Machine-learning estimates, not calculations

ML-predicted r2SCAN+rVV10 run on NbSe2 (0001) [P6_3/mmc] with an Ag (111) [Fm-3m] overlayer finished: work of separation = 1.17 J/m²
ML-predicted r2SCAN+rVV10 run on AlGaN2 (110) [Pmc2_1] [wurtzite (10-10)] with a Ti2GaC (0001) [P6_3/mmc] overlayer (remark: this method failed a lab check: work of separation) finished: work of separation = 3.88 J/m²
ML-predicted r2SCAN+rVV10 run on I4/mcm CuAl2(211) on Fm-3m YH2(111) finished: work of separation = 1.78 J/m²
ML-predicted r2SCAN+rVV10 run on CuS2 (110) [Pa-3] with a Cu (110) [Fm-3m] overlayer finished: work of separation = 2.06 J/m²
ML-predicted r2SCAN+rVV10 run on CaTi2O4 (001) [Cmcm] with an Er (0001) [P6_3/mmc] overlayer finished: work of separation = 2.55 J/m²
ML-predicted r2SCAN+rVV10 run on ThNiSn (110) [F-43m] with a Nb2O5 (001) [C2/c] overlayer finished: work of separation = 1.95 J/m²
ML-predicted r2SCAN+rVV10 run on CaCl2 (010) [Pnnm] with a PtGeSe (010) [Pca2_1] overlayer finished: work of separation = 0.28 J/m²
ML-predicted r2SCAN+rVV10 run on La2O3 (0001) [P-3m1] with an YTaO4 (010) [P2/c] overlayer finished: work of separation = 1.36 J/m²
ML-predicted r2SCAN+rVV10 run on CaTe (100) [Fm-3m] with a FeSi (110) [P2_13] overlayer finished: work of separation = 0.85 J/m²
ML-predicted r2SCAN+rVV10 run on CsPbBr3 (010) [Pnma] with a Sr2NBr (10-14) [R-3m] overlayer finished: work of separation = 0.86 J/m²
ML-predicted r2SCAN+rVV10 run on BeSe (100) [F-43m] with a HfSi (210) [Pnma] overlayer (remark: this method failed a lab check: work of separation) finished: work of separation = 1.36 J/m²
ML-predicted r2SCAN+rVV10 run on ZrSiS (001) [P4/nmm] with an YbHg (110) [Pm-3m] overlayer finished: work of separation = 1.44 J/m²
ML-predicted r2SCAN+rVV10 run on Fm-3m ScN(100) on F-43m YNiSb(100) finished: work of separation = 1.32 J/m²
ML-predicted r2SCAN+rVV10 run on SrS (100) [Fm-3m] with a PtSn (10-11) [P6_3/mmc] overlayer (remark: this method failed a lab check: work of separation) finished: work of separation = 1.12 J/m²
ML-predicted r2SCAN+rVV10 run on Fm-3m HfO2(111) on Pnma SnSe(100) finished: work of separation = 0.4 J/m²
ML-predicted r2SCAN+rVV10 run on MgPd (110) [Pm-3m] with a Pt3Si (10-1) [C2/m] overlayer finished: work of separation = 3.03 J/m²